Output of a DFT surrogate for known or invented materials:

* N2Mn9Fe (P4/mmm): ML-r²SCAN cohesive energy with spin-orbit coupling 3.81 eV/atom
* lutetium niobate (#13): ML-r²SCAN cohesive energy with spin-orbit coupling 7.01 eV/atom
* AuRh6GaAlZr (#12): ML-r²SCAN cohesive energy with spin-orbit coupling 5.35 eV/atom
* thallium radium sulfide (Tl2RaS2) (#166): ML-r2SCAN+rVV10 cohesive energy with spin-orbit coupling 3.39 eV/atom
* Hg-Ir compound HgIr (#221): ML-r²SCAN cohesive energy with spin-orbit coupling 3.07 eV/atom
* Y-Ir-Bi compound YIr2Bi (#141): ML-r²SCAN cohesive energy with spin-orbit coupling 5.03 eV/atom
* Ba-Sc-Ir compound BaSc5Ir4 (#190): ML-r²SCAN cohesive energy with spin-orbit coupling 5.58 eV/atom
* chromium niobium iron germanide (Cr2NbFe4Ge4) (#71): ML-r²SCAN cohesive energy with spin-orbit coupling 4.33 eV/atom
* Be-Cr-Pd compound Be3Cr2Pd (#123): ML-r²SCAN cohesive energy with spin-orbit coupling 3.88 eV/atom
* Zn2Sc12Y6Te28Se (#2): ML-r²SCAN cohesive energy with spin-orbit coupling 4.19 eV/atom
* zinc indium selenide (ZnIn4Se5) (#164): ML-r²SCAN cohesive energy with spin-orbit coupling 2.90 eV/atom
* erbium rhodium antimonide (Er4Rh7Sb6) (#229): ML-r²SCAN cohesive energy with spin-orbit coupling 4.98 eV/atom